AuNaCl4 in bilayer form was studied in ML-r²SCAN+rVV10 (remark: this method failed a lab check), where its work of separation equals 0.217 J/m². Within ML-r²SCAN+rVV10, the 1T-Th2CS2 bilayer (remark: this method failed a lab check) is found to have a work of separation of 0.337 J/m². Within ML-r²SCAN+rVV10, AgPH2O2 in bilayer form (remark: this method failed a lab check) is found to have a work of separation of 0.233 J/m². Within ML-r²SCAN+rVV10, GeTe2 in bilayer form (remark: this method failed a lab check) is found to have a work of separation of 0.334 J/m². CdSnBr4 in bilayer form was studied in ML-r²SCAN+rVV10 (remark: this method failed a lab check), where its work of separation equals 0.217 J/m². WO3 in bilayer form was studied in ML-r²SCAN+rVV10 (remark: this method failed a lab check), where its work of separation equals 0.423 J/m². CsSn5Cl11 in bilayer form was studied in ML-r²SCAN+rVV10 (remark: this method failed a lab check), where its work of separation equals 0.283 J/m². bilayer RhBr3 was studied in ML-r²SCAN+rVV10 (remark: this method failed a lab check), where its work of separation equals 0.227 J/m². Within ML-r²SCAN+rVV10, Zr2SbS2 in bilayer form (remark: this method failed a lab check) is found to have a work of separation of 0.375 J/m². Within ML-r²SCAN+rVV10, RhI in bilayer form (remark: this method failed a lab check) is found to have a work of separation of 0.348 J/m². SnBi2Se4 in bilayer form was studied in ML-r²SCAN+rVV10 (remark: this method failed a lab check), where its work of separation equals 0.297 J/m². BiSe2 in bilayer form was studied in ML-r²SCAN+rVV10 (remark: this method failed a lab check), where its work of separation equals 0.338 J/m². Within ML-r²SCAN+rVV10, NbCoTe3 in bilayer form (remark: this method failed a lab check) is found to have a work of separation of 0.344 J/m². Within ML-r²SCAN+rVV10, SbI2 in bilayer form (remark: this method failed a lab check) is found to have a work of separation of 0.208 J/m². NiI2O6 in bilayer form was studied in ML-r²SCAN+rVV10 (remark: this method failed a lab check), where its work of separation equals 0.752 J/m². bilayer AsTe was studied in ML-r²SCAN+rVV10 (remark: this method failed a lab check), where its work of separation equals 0.346 J/m². TiCu2Se4 in bilayer form was studied in ML-r²SCAN+rVV10 (remark: this method failed a lab check), where its work of separation equals 0.367 J/m². Within ML-r²SCAN+rVV10, MnSb2Te4 in bilayer form (remark: this method failed a lab check) is found to have a work of separation of 0.314 J/m². Within ML-r²SCAN+rVV10, BaSbTe2F in bilayer form (remark: this method failed a lab check) is found to have a work of separation of 0.322 J/m². Within ML-r²SCAN+rVV10, ZnC4H2O4(H2O)2 in bilayer form (remark: this method failed a lab check) is found to have a work of separation of 0.621 J/m². Within ML-r²SCAN+rVV10, AlGeTe in bilayer form (remark: this method failed a lab check) is found to have a work of separation of 0.241 J/m². ScHCl2 in bilayer form was studied in ML-r²SCAN+rVV10 (remark: this method failed a lab check), where its work of separation equals 0.185 J/m². GeO in bilayer form was studied in ML-r²SCAN+rVV10 (remark: this method failed a lab check), where its work of separation equals 0.439 J/m².